Crystal	Space group	Functional	Smallest principal plasma frequency [eV]
La2Al3In3	Pmmm, no. 47	ML-r2SCAN meta-GGA	4.6
Zr4In2OsN	P-3m1	ML-r2SCAN meta-GGA	2.0
Y2RuGaC	P4/mmm, no. 123	ML-r2SCAN meta-GGA	4.4
YRh4Mn8	I4/mmm, no. 139	ML-r2SCAN meta-GGA	2.1
Ba3Nb2LaAs6	Pmma	ML-r2SCAN+rVV10	0.8
ErIrGa	P4/n, no. 85	ML-r2SCAN meta-GGA	2.4
Hf2AsP	P6_3/mmc, no. 194	ML-r2SCAN meta-GGA	2.4
MnPdAl2	Pmmm, no. 47	ML-r2SCAN meta-GGA	4.2
Ni3PtTe8	C2/m, no. 12	ML-r2SCAN+rVV10	3.6
AgPd2Ga8	P-1, no. 2	ML-r2SCAN meta-GGA	4.5
FrTi3F9	C2/m, no. 12	ML-r2SCAN+U	0.0
Ba4PdCuZn2	P-6m2	ML-r2SCAN+rVV10	2.3
MgAuGe2	P4/nmm, no. 129	ML-r2SCAN meta-GGA	5.3
La2Pd4AgGe3	P-4m2, no. 115	ML-r2SCAN meta-GGA	3.0
Ca6LaAl6AgPd2	I-4m2, no. 119	ML-r2SCAN meta-GGA	2.1
YNi4Al8	I4/mmm, no. 139	ML-r2SCAN meta-GGA	3.7